Machine-learning estimates, not calculations

We ran ML-estimated r2SCAN+rVV10 on F-43m BeTe(110) on F-43m LiZnN(110) and found that its work of separation (WoS) is 0.9 J/m2. We ran ML-estimated r2SCAN+rVV10 on a film of tetragonal Hf3Te2(001) on cubic BaSe(100) (remark: this method failed a lab check: work of separation) and found that its work of separation (WoS) is 0.3 J/m2. When Ni(111) on CaO(110) (rock salt structure) is calculated with ML-estimated r2SCAN+rVV10 (remark: this method failed a lab check: a work of adhesion's change between two substrates), the interfacial cleavage energy is 1.7 J/m2. When a film of monoclinic Ta6S(001) on monoclinic NdNbO4(010) is calculated with ML-estimated r2SCAN+rVV10 (remark: this method failed a lab check: work of separation), the work of separation (WoS) is 1.9 J/m2. When a film of rhombohedral PtTe(0001) on cubic Laves phase ScNi2(100) is calculated with ML-estimated r2SCAN+rVV10, the work of separation (WoS) is 2.2 J/m2. When a film of perovskite Ti3AlN(110) on cubic SrZrO3(110) is calculated with ML-estimated r2SCAN+rVV10 (remark: this method failed a lab check: work of separation), the work of separation (WoS) is 2.6 J/m2. We ran ML-estimated r2SCAN+rVV10 on a film of orthorhombic Sr3Sn2O7(100) on cubic CdS(100) and found that its work of separation (WoS) is 1 J/m2. When SrF2(110) with an Ag(111) overlayer is calculated with ML-estimated r2SCAN+rVV10 (remark: this method failed a lab check: a work of adhesion's change between two substrates), the interfacial cleavage energy is 0.4 J/m2.